{"compound": "Ni2B on F-terminated diamond(110)", "method": "ML-r2SCAN with HSE06 band edges", "remark": "this method failed a lab check", "electron barrier [eV]": 1.0}
{"compound": "TaGe2 on O-terminated diamond(001)", "method": "ML-r2SCAN with HSE06 band edges", "remark": "this method failed a lab check", "electron barrier [eV]": 3.3}
{"compound": "IrSn2 on GaN(10-10)", "method": "ML-r2SCAN with HSE06 band edges", "remark": "this method failed a lab check", "electron barrier [eV]": 1.3}
{"compound": "Ta3B4 on ZnO(0001)", "method": "ML-r2SCAN with HSE06 band edges", "remark": "this method failed a lab check", "electron barrier [eV]": -0.6}
{"compound": "IrSi on 3C-SiC(110)", "method": "ML-r2SCAN with HSE06 band edges", "remark": "this method failed a lab check", "electron barrier [eV]": 0.7}
{"compound": "TaB on AlN(0001)", "method": "ML-r2SCAN with HSE06 band edges", "remark": "this method failed a lab check", "electron barrier [eV]": 2.7}
{"compound": "Ca5Si3 on AlSb(110)", "method": "ML-r2SCAN with HSE06 band edges", "remark": "this method failed a lab check", "electron barrier [eV]": 0.9}
{"compound": "Ta3Sb on Ge(111)", "method": "ML-r2SCAN with HSE06 band edges", "remark": "this method failed a lab check", "electron barrier [eV]": 0.6}
{"compound": "WRh3 on CdS(000-1)", "method": "ML-r2SCAN with HSE06 band edges", "remark": "this method failed a lab check", "electron barrier [eV]": 0.5}
{"compound": "MgEr on Si(001)", "method": "ML-r2SCAN with HSE06 band edges", "remark": "this method failed a lab check; 4f levels left out", "electron barrier [eV]": 0.1}
{"compound": "OsB2 on Ga2AsSb(001)", "method": "ML-r2SCAN with HSE06 band edges", "remark": "this method failed a lab check", "electron barrier [eV]": 0.0}
{"compound": "Pt3Zn on InGaP2(110)", "method": "ML-r2SCAN with HSE06 band edges", "remark": "this method failed a lab check", "electron barrier [eV]": 0.9}
{"compound": "Mg2Au on ZnTe(110)", "method": "ML-r2SCAN with HSE06 band edges", "remark": "this method failed a lab check", "electron barrier [eV]": 1.0}
{"compound": "NiAl on Ge(111)", "method": "ML-r2SCAN with HSE06 band edges", "remark": "this method failed a lab check", "electron barrier [eV]": 0.6}
{"compound": "Hf2Pd on InAs(110)", "method": "ML-r2SCAN with HSE06 band edges", "remark": "this method failed a lab check", "electron barrier [eV]": -0.5}
{"compound": "Cu on AlGaN2(10-10)", "method": "ML-r2SCAN with HSE06 band edges", "remark": "this method failed a lab check", "electron barrier [eV]": 2.2}
{"compound": "YC2 on α-Ga2O3(0001)", "method": "ML-r2SCAN with HSE06 band edges", "remark": "this method failed a lab check", "electron barrier [eV]": 0.1}
{"compound": "YSe on 3C-SiC(001)", "method": "ML-r2SCAN with HSE06 band edges", "remark": "this method failed a lab check", "electron barrier [eV]": 0.7}
{"compound": "HfRh3 on Ge(110)", "method": "ML-r2SCAN with HSE06 band edges", "remark": "this method failed a lab check", "electron barrier [eV]": 0.6}
{"compound": "PtGe2 on ZnS(110)", "method": "ML-r2SCAN with HSE06 band edges", "remark": "this method failed a lab check", "electron barrier [eV]": 1.7}
{"compound": "Ti3Pt on GaAs(001)", "method": "ML-r2SCAN with HSE06 band edges", "remark": "this method failed a lab check", "electron barrier [eV]": 0.6}
{"compound": "YSe on N-terminated diamond(001)", "method": "ML-r2SCAN with HSE06 band edges", "remark": "this method failed a lab check", "electron barrier [eV]": 3.6}
{"compound": "YIn on CdSe(10-10)", "method": "ML-r2SCAN with HSE06 band edges", "remark": "this method failed a lab check", "electron barrier [eV]": -0.4}
{"compound": "Eu on β-Ga2O3(100)", "method": "ML-r2SCAN with HSE06 band edges", "remark": "this method failed a lab check", "electron barrier [eV]": 0.0}
{"compound": "LaPb3 on SiGe(001)", "method": "ML-r2SCAN with HSE06 band edges", "remark": "this method failed a lab check", "electron barrier [eV]": 0.4}
{"compound": "TiRu on diamond(110)", "method": "ML-r2SCAN with HSE06 band edges", "remark": "this method failed a lab check", "electron barrier [eV]": 4.4}
{"compound": "La2Sn5 on β-Ga2O3(100)", "method": "ML-r2SCAN with HSE06 band edges", "remark": "this method failed a lab check", "electron barrier [eV]": 0.3}
{"compound": "ZrOs on InAlP2(001)", "method": "ML-r2SCAN with HSE06 band edges", "remark": "this method failed a lab check", "electron barrier [eV]": 0.9}
{"compound": "Gd3Si5 on GaN(10-10)", "method": "ML-r2SCAN with HSE06 band edges", "remark": "this method failed a lab check; 4f levels left out", "electron barrier [eV]": 0.7}
{"compound": "Er2Pt on Si(001), with segregated Pd", "method": "ML-r2SCAN with HSE06 band edges", "remark": "this method failed a lab check; 4f levels left out", "electron barrier [eV]": 0.3}
{"compound": "Zn on 4H-SiC(000-1)", "method": "ML-r2SCAN with HSE06 band edges", "remark": "this method failed a lab check", "electron barrier [eV]": 2.7}
{"compound": "VPd3 on Si(111)", "method": "ML-r2SCAN with HSE06 band edges", "remark": "this method failed a lab check", "electron barrier [eV]": 0.6}